Surrogate-model predictions

Q: What does ML-HSE06 give for substitutional nitrogen on the oxygen site neighboring lithium in an interstitial position in hafnium oxide (space group Pca2$_1$) (remark: shallow levels aren't counted)?
A: The (0/−2) level relative to the valence band maximum is 5.69 eV.

Task: estimate the estimated HSE06 result for substitutional aluminum on the gallium site neighboring a gallium vacancy in zincblende gallium antimonide.
Answer: binding energy E$_b$ for neutral defects (> 0 is attractive) 0.07 eV